# ML estimates (not calculations)

With ML-PBEsol, we obtain for the gadolinium ruthenium germanide GdRu2Ge2 (No. 139) a bulk resistivity at room temperature of 20 micro-ohm cm.